Calculated results with some random noise added

approximate HSE06 run on ordered Hf0.5Zr0.5O2 in Pc, N–N complex (N_O–N_O), ordered mixed crystal (remark: N_O–N_O(+4) may not be converged) finished: charge-state transition level (4+/3+) under the CBM = 4.29 eV